Machine-learning estimates, not calculations

Cmcm YSi(010) on P42/mnm SnO2(101) / ML-predicted r²SCAN+rVV10 (remark: this method failed a lab check: work of separation) / interfacial work of separation 3.2 J/m2
CaTi2O4(001) deposited on Cu3Au(110) / ML-predicted r²SCAN+rVV10 / interfacial work of separation 1.53 J/m2